Estimated by a model fitted to DFT

{"compound": "rhombohedral KLaO2(10-14) on rhombohedral KSmS2(10-14)", "method": "ML-estimated r²SCAN+rVV10", "W_sep [J m-2]": 0.58}
{"compound": "tetragonal WB(001) on α-Ti3SiC2(10-12)", "method": "ML-estimated r²SCAN+rVV10", "W_sep [J m-2]": 4.2}
{"compound": "cubic HoTe(100) on tetragonal Hf2Si(001)", "method": "ML-estimated r²SCAN+rVV10", "W_sep [J m-2]": 2.13}
{"compound": "antiperovskite Ti3AlN(100) on cubic CaS(100)", "method": "ML-estimated r²SCAN+rVV10", "remark": "this method failed a lab check: work of separation", "W_sep [J m-2]": 1.34}
{"compound": "cubic Ni3Ge(100) on cubic C(110)", "method": "ML-estimated r²SCAN+rVV10", "remark": "this method failed a lab check: work of separation", "W_sep [J m-2]": 5.25}
{"compound": "hexagonal Pm(0001) on tetragonal TiH2(112)", "method": "ML-estimated r²SCAN+rVV10", "W_sep [J m-2]": 2.25}
{"compound": "Fm-3m RbBr(100) on F-43m ZnSe(100)", "method": "ML-estimated r²SCAN+rVV10", "W_sep [J m-2]": 0.32}
{"compound": "CuZn(110) in contact with rock salt-structured LiF(110)", "method": "ML-estimated r²SCAN+rVV10", "remark": "this method failed a lab check: a work of adhesion's change between two substrates", "W_sep [J m-2]": 0.55}
{"compound": "hexagonal NiSb(10-11) on rhombohedral Sb(0001)", "method": "ML-estimated r²SCAN+rVV10", "W_sep [J m-2]": 1.23}
{"compound": "P63mc PbI2(0001) [4H polytype] on C2/c ZrMo2O8(20-1)", "method": "ML-estimated r²SCAN+rVV10", "W_sep [J m-2]": 0.28}
{"compound": "tetragonal Nb3B2(110) on cubic CoSi2(110)", "method": "ML-estimated r²SCAN+rVV10", "W_sep [J m-2]": 4.83}
{"compound": "chalcopyrite ZnSnSb2(101) on cubic TbNiSb(110)", "method": "ML-estimated r²SCAN+rVV10", "W_sep [J m-2]": 1.36}
{"compound": "hcp Tl(10-10) on monoclinic TaS3(10-2)", "method": "ML-estimated r²SCAN+rVV10", "W_sep [J m-2]": 0.4}
{"compound": "R-3m PtCoO2(01-12) on P63/mmc V2GaC(10-10)", "method": "ML-estimated r²SCAN+rVV10", "W_sep [J m-2]": 2.51}
{"compound": "orthorhombic Ag3Sn(100) on trigonal Co2AlSi2(0001)", "method": "ML-estimated r²SCAN+rVV10", "W_sep [J m-2]": 1.65}
{"compound": "Pm-3n Nb3Pt(111) on P63/mmc Sr(0001)", "method": "ML-estimated r²SCAN+rVV10", "W_sep [J m-2]": 2.35}
{"compound": "orthorhombic AlGaN2(010) [wurtzite (10-10)] on orthorhombic Sr2Ge(100)", "method": "ML-estimated r²SCAN+rVV10", "W_sep [J m-2]": 1.54}
{"compound": "Pb(111) on TiSi2(010) (C49 structure)", "method": "ML-estimated r²SCAN+rVV10", "remark": "this method has passed no lab check, and failed one on pairs that react", "W_sep [J m-2]": 1.34}
{"compound": "Pm-3m NbRh3(110) on P63/mmc Hf(10-11)", "method": "ML-estimated r²SCAN+rVV10", "W_sep [J m-2]": 5.39}
{"compound": "monoclinic Ni3Sn4(001) on cubic SrMg(111)", "method": "ML-estimated r²SCAN+rVV10", "W_sep [J m-2]": 1.77}
{"compound": "trigonal Se(10-10) on hexagonal CuScO2(11-20)", "method": "ML-estimated r²SCAN+rVV10", "W_sep [J m-2]": 0.56}
{"compound": "tetragonal CuAl2(110) on cubic ZrO2(111)", "method": "ML-estimated r²SCAN+rVV10", "remark": "this method failed a lab check: work of separation", "W_sep [J m-2]": 1.05}
{"compound": "1T-PtTe2(0001) on tetragonal CuAl2(110)", "method": "ML-estimated r²SCAN+rVV10", "W_sep [J m-2]": 0.86}
{"compound": "tetragonal TiAl3(001) on orthorhombic BaTiO3(100)", "method": "ML-estimated r²SCAN+rVV10", "remark": "this method failed a lab check: work of separation", "W_sep [J m-2]": 2}
{"compound": "cubic ZrRu(100) on cubic CdS(110)", "method": "ML-estimated r²SCAN+rVV10", "remark": "this method failed a lab check: work of separation", "W_sep [J m-2]": 2.46}
{"compound": "rhombohedral Ni3C(10-14) on orthorhombic P(010)", "method": "ML-estimated r²SCAN+rVV10", "remark": "this method failed a lab check: work of separation", "W_sep [J m-2]": 3.14}
{"compound": "cubic YPd3(111) on tetragonal AlInAs2(100) [zincblende (110)]", "method": "ML-estimated r²SCAN+rVV10", "remark": "this method failed a lab check: work of separation", "W_sep [J m-2]": 1.91}
{"compound": "hexagonal MnBi(10-10) on hexagonal SrAs(10-10)", "method": "ML-estimated r²SCAN+rVV10", "remark": "this method failed a lab check: work of separation", "W_sep [J m-2]": 1.11}
{"compound": "cubic FeNi3(100) on cubic V3Sb(111)", "method": "ML-estimated r²SCAN+rVV10", "W_sep [J m-2]": 4.56}
{"compound": "Pb(001) on TiB(210) (FeB structure)", "method": "ML-estimated r²SCAN+rVV10", "remark": "this method has passed no lab check, and failed one on pairs that react", "W_sep [J m-2]": 1.84}
{"compound": "tetragonal CdGeAs2(100) on orthorhombic Sr3As4(110)", "method": "ML-estimated r²SCAN+rVV10", "W_sep [J m-2]": 0.96}
{"compound": "cubic RbCl(100) on tetragonal SnO2(100)", "method": "ML-estimated r²SCAN+rVV10", "W_sep [J m-2]": 0.47}